The numbers that follow are not calculations or measurements: all are machine-learned estimates of what the specified method would give. Some random noise has been added.

For the segregation energy per dopant atom of interstitial vanadium at the interface between ZrNi3 and Si(001) (remark: an idealized interface), estimated r2SCAN yields -2.0 eV.
Estimated HSE06 pair binding strength (energy by which the neutral pair lies below its separate neutral constituents) for an interstitial Na atom and Nb at an interstitial site in adjacent positions in the hafnon, HfSiO4 lattice: 0.3 eV.
For Cr at an interstitial site at the interface of RhSi on Si(001) (remark: an idealized interface), we find the estimated r2SCAN bulk-to-interface segregation energy to be -2.0 eV.
Turning to an extra C atom between lattice sites added to a dopant-vacancy complex of composition Be4V in germanium (remark: all defects neutral), the estimated HSE06 interstitial trapping energy amounts to 3.5 eV.
Applied to a defect pair in SnO (P4/nmm) with a single Hf atom replacing Sn next to La on the Sn sublattice, estimated HSE06 gives the pairing energy (isolated neutral defects minus neutral pair, positive if bound) as about 0.0 eV.
Here the interfacial dopant segregation energy for the Sb_Ge substitutional defect at the plane of contact between Zn and Ge(001) (remark: an idealized interface) is given by estimated r2SCAN as -1.0 eV.
For interstitial vanadium at an interface site in the Mo3Si/Si(110) stack (remark: an idealized interface), estimated r2SCAN gives the segregation energy (minimum dopant energy over interface sites minus its energy within the semiconductor) as -2.47 eV.
Density functional theory with estimated r2SCAN puts the interface segregation energy for Li at an interstitial site at the plane of contact between Mo3Si and Si(110) (remark: an idealized interface) at -0.5 eV.
Turning to Be occupying one Mo site and a single Cr adatom on neighbouring sites in monolayer MoS2, the estimated HSE06 complex binding energy (sum of the two neutral formation energies minus that of the neutral pair) amounts to about 4.5 eV.
For a system consisting of the nearest-neighbour configuration of a single vanadium atom replacing Si and a single Sr atom replacing Ge in SiGe, ordered as zinc blende (the real alloy is random), the estimated HSE06 complex binding energy (sum of the two neutral formation energies minus that of the neutral pair) is 3.1 eV.
For reference, the estimated HSE06 binding energy (drop in energy from two distant neutral defects to one neutral pair) for a single C atom replacing S and a single N atom replacing S side by side in monolayer WS2 is 1.3 eV.
For TiN(001) on pseudobrookite-type Ta3N5(110) with Cl at a coverage of 0.19 ML trapped beneath the film (remark: not checked against measurements), the work of separation (relaxed separated slabs minus the joined interface, per unit area, with the impurity on its preferred side) at the estimated r2SCAN level of theory is 0.2 J/m2.
Next is the nearest-neighbour configuration of F at an interstitial site and Zn at a site normally held by Si in silicon, where estimated HSE06 puts the neutral complex binding energy at about 1.51 eV.
We consider a film of Sn(100) on V-ended SrVO3(001) (cubic perovskite structure) with 13.7 atoms of P per square nanometre at the interface (remark: this method has passed no lab check, and failed one on pairs that react), for which the estimated r2SCAN+rVV10 relaxed interfacial work of separation is 1.3 J/m².
In the estimated r2SCAN+rVV10 description of a layer of Sr(111) on a substrate of Ta-ended Ta2N(10-11) (ε-Fe2N structure) with Cl at 10.3 atoms per nm² sandwiched between them (remark: this method has passed no lab check, and failed one on pairs that react), the film-substrate work of separation (including relaxation, with the impurity remaining on the surface where it is more stable) is about 1.2 J/m².
Based on estimated HSE06, the total binding energy (fully separated minus clustered, neutral charge states throughout) for a vacancy whose nearest neighbours include three Sb and one In in germanium is estimated at about 5.5 eV.
System: an interface between Ca and Si(110) containing the Na_i defect (remark: an idealized interface); functional: estimated r2SCAN; dopant segregation energy (best interface site relative to the semiconductor interior, negative if the interface is preferred): about -1.4 eV.
In estimated r2SCAN, the interfacial work of separation (both surfaces relaxed, impurity retained by the one that binds it more strongly) associated with Pb(001) in contact with lithium niobate-type LiNbO3(11-20) across an interface containing 7.3e14 Cl atoms per square centimetre (remark: not checked against measurements) is about 0.2 J/m².
